| Crystal | Symmetry | Functional | Predicted E_gap [eV] |
|---|---|---|---|
| monoclinic Sr2Zr24InSnTe9S5 | Pm | ML-HSE06 | 0.00 |
| NiIn2Sb3 | P2 | ML-HSE06 | 0.00 |
| rhombohedral lithium cerium sulfide (Li8CeS6) | R-3 | ML-G0W0 with spin-orbit coupling | 3.35 |
| monoclinic sodium zirconium oxide (Na2ZrO3) | C2/c | ML-GW (G₀W₀@r2SCAN) | 6.84 |
| orthorhombic CaSe2O5 | Pbcn | ML-HSE06 | 4.92 |
| monoclinic zirconium scandium tantalum nitride (Zr3ScTa24N7) | Cm | ML-HSE06 | 0.00 |
| monoclinic niobium sulfide (NbS4) | C2/c | ML-HSE06 | 1.58 |
| monoclinic Y2Sc2SeSO12 | Cc | ML-HSE06 | 4.70 |